Surrogate-model predictions

ML-predicted HSE06 run on polar orthorhombic HfO2, F_O-Li_i pair (remark: shallow levels aren't counted) finished: CBM-referenced depth of ε(0/-2) = 0.66 eV